Surrogate-model predictions

1. cubic Fe(110)/orthorhombic PdSi(101) interface: ML-estimated r²SCAN+rVV10 ideal work of separation 3.69 J m⁻²
2. β-DyH<sub>2</sub>(111)/orthorhombic NbB(010) interface: ML-estimated r²SCAN+rVV10 ideal work of separation 2.65 J m⁻²
3. cubic Co<sub>2</sub>MnSi(111)/rhombohedral PdCoO<sub>2</sub>(01-12) interface: ML-estimated r²SCAN+rVV10 ideal work of separation 2.98 J m⁻²
4. R-3m Y2C(10-14) on Cmmm Ta5B6(010): ML-estimated r²SCAN+rVV10 ideal work of separation 3.33 J m⁻²